To the reader: each result here is what a machine-learned model estimates the named functional would give, not a calculation or measurement. Some random noise has been added.

For the binding energy of one Zr atom in place of a host Ca atom next to one N atom in place of a host F atom in CaF2 (Fm-3m) (remark: all defects neutral), ML-predicted HSE06 yields 5.9 eV.
If you need the pair stabilization energy (energy saved by combining two neutral defects into a neutral complex) for a pair of adjacent defects in ZrO2 (P21/c) comprising an extra B atom between lattice sites and a single Co atom replacing Zr, ML-predicted HSE06 gives 6.84 eV.
Next is a defect pair in GaN (P63mc) with interstitial B next to one H atom in place of a host N atom, where ML-predicted HSE06 puts the neutral-pair binding energy at 1.76 eV.
ML-predicted HSE06 defect binding energy (pair and separate parts all uncharged, positive means bound) for the nearest-neighbour pair of a single Cu vacancy and a single Si atom replacing O in Cu2O (Pn-3m): 0.87 eV.
Method: ML-predicted HSE06; property: neutral complex binding energy; structure: the nearest-neighbour configuration of the Fe-on-Cd substitution and substitutional Si on the Te site in zinc-blende CdTe; value: 1.68 eV.
Entry for Sb at a site normally held by Se and H substituting for Se in adjacent positions in the monolayer WSe2 lattice: ML-predicted HSE06 pairing energy (isolated neutral defects minus neutral pair, positive if bound) = about 1.1 eV.
The binding energy that ML-predicted HSE06 assigns to the defect formed when a vacancy on the O sublattice captures one Li atom in an interstitial position in hexagonal La2O3 (remark: all defects neutral) is 1.7 eV.
